According to ML-r2SCAN+rVV10, monoclinic Ag$_{2}$MnCr$_{2}$S$_{6}$ in C2/m has an energy of formation of -0.73 eV/atom.
At the ML-DFT-r2SCAN level, a-Al$_{0.39}$Si$_{0.31}$Mg$_{0.3}$O$_{1.5}$ (remark: a learned potential made the glass) shows an estimated gap with tail states of 4.16 eV.
At the ML-DFT-r2SCAN level, H-doped Al at 400 K shows a free energy of segregation to grain boundaries of -0.23 eV.
At the ML-r2SCAN with hybrid band edges level, the a-Pr$_{0.9}$Zr$_{0.1}$O$_{0.94}$N$_{0.4}$–4H-SiC interface (remark: a learned potential made the glass; this method failed a lab check; 4f levels left out) shows an electron barrier of -0.44 eV.
At the ML-DFT-r2SCAN level, the Va$_{\mathrm{Te}}^{0}$ defect in Td-TaIrTe$_{4}$ (Te-rich) shows a defect formation energy of 1.95 eV.
According to ML-DFT-HSE06, monoclinic SmCrO$_{4}$Cl in C2/m has an electronic permittivity of 3.47.
At the ML-r2SCAN+U level, triclinic Cr$_{2}$MoGeO$_{6}$ in P1 (remark: without LO-TO splitting) shows a top optical phonon of 697 cm-1.
At the ML-r2SCAN+rVV10 level, amorphous Ir95Nb5 oxide (remark: a learned potential made the glass) shows a density of 8.17 g/cm³.
At the ML-DFT-r2SCAN level, orthorhombic Ni$_{4}$InSn$_{3}$ in Pmmn shows a shear modulus of 56 GPa.
At the ML-DFT-HSE06 level, a-Ga$_{0.15}$Si$_{0.49}$Se$_{0.36}$ (remark: a learned potential made the glass) shows an estimated gap without tail states of 2.10 eV.
At the ML-DFT-HSE06 level, Mg2Si2AsN3 in C2 shows an electronic permittivity of 5.25.
According to ML-r2SCAN+rVV10, Co2Si-type Ni$_{2}$Si(100) with a TiN(001) overlayer (remark: this method failed a lab check) has a work of separation of 2.27 J/m².
At the ML-DFT-r2SCAN level, Tl2RuCl2F4 in Cmc21 shows a hole mass of 8.9 m_e.
At the ML-r2SCAN+rVV10 level, orthorhombic LuAlS$_{3}$ in Cmc2$_{1}$ (remark: without LO-TO splitting) shows a top optical phonon of 486 cm-1.
At the ML-DD-RSH-CAM with spin-orbit coupling level, monoclinic LiSrScN$_{2}$ in P2$_{1}$/c shows an estimated band gap of 3.57 eV.
At the ML-r2SCAN+rVV10 level, amorphous silicon lanthanum oxynitride (La/(Si+La) = 0.37, N/(N+O) = 0.45) (remark: a learned potential made the glass) shows a Young's modulus of 107 GPa.
At the ML-DFT-r2SCAN level, the (010) monoclinic Ti$_{2}$Pt$_{5}$Ge surface in P2$_{1}$/c shows a surface energy of 1.62 J/m2.
At the ML-DFT-r2SCAN level, amorphous SiO2/HfO2 with an oxide layer of 75% Li and 25% Ba (remark: a learned potential made the glass; this method failed a lab check; the HfO2 is largely crystalline) shows a threshold shift of -1.066 V.
At the ML-r2SCAN+rVV10 with HSE06 band edges level, the Ac$_{2}$O$_{3}$(0001)/BaCu$_{2}$S$_{2}$(101) heterojunction shows a valence offset (film less substrate) of -1.86 eV.
According to ML-RPBE, the (010) orthorhombic Mg$_{2}$AlB$_{2}$ surface in Cmmm has an adsorption energy of N by RPBE of -0.85 eV.
At the ML-DFT-r2SCAN level, the (10$\bar{1}$1) hexagonal RbMgBe$_{3}$F$_{9}$ surface in P$\bar{6}$c2 shows an ionization energy of 8.50 eV.
At the ML-r2SCAN+rVV10 with HSE06 band edges level, P42/mnm RuO2(110) on R-3c NdAlO3(0001) (remark: this method failed a lab check; 4f levels left out) shows an electron barrier of 3.19 eV.
According to ML-DFT-r2SCAN, Y₄BeCo₃AuN₄ in P6̄m2 has a plasma frequency of 2.27 eV.
At the ML-DFT-r2SCAN level, orthorhombic Zr$_{3}$MnMg$_{2}$ in Cmmm shows a plasma frequency of 2.42 eV.
According to ML-r2SCAN with hybrid band edges, amorphous Hf0.9Si0.1O2 on monolayer MoS2 (remark: a learned potential made the glass; this method failed a lab check) has an electron barrier of 2.35 eV.
At the ML model of a dielectric-dependent hybrid + spin-orbit coupling level, the PbHfO$_{3}$–Ba$_{0.5}$Sr$_{0.5}$Hf$_{0.25}$Ti$_{0.75}$O$_{3}$ heterointerface on a (001) BaSnO$_{3}$ substrate (remark: this method failed a lab check) shows a hole barrier from the first layer into the second of 0.55 eV.
According to ML-DFT-r2SCAN, the (130) tetragonal Zr$_{3}$P surface in P4$_{2}$/n has a surface energy of 1.91 J/m2.
According to ML-r2SCAN+rVV10 with HSE06 band edges, the K$_{2}$SiF$_{6}$(111)/RbTbSe$_{2}$(0001) heterojunction (remark: 4f levels left out) has a valence offset (film less substrate) of -6.95 eV.
At the ML-DFT-r2SCAN level, a dilute solid solution of niobium in bcc Cr shows a heat of solution from its element of 0.77 eV.
At the ML-DFT-r2SCAN level, trigonal RbNaCrO$_{4}$ in P31c shows an electronic permittivity of 2.64.
At the ML-DFT-r2SCAN level, tetragonal GaNbRh$_{6}$ in P4/mmm shows a bulk modulus of 258 GPa.
At the ML-DFT-r2SCAN level, orthorhombic Y$_{5}$Ni$_{2}$Ge$_{2}$ in Cmce shows a plasma frequency of 2.01 eV.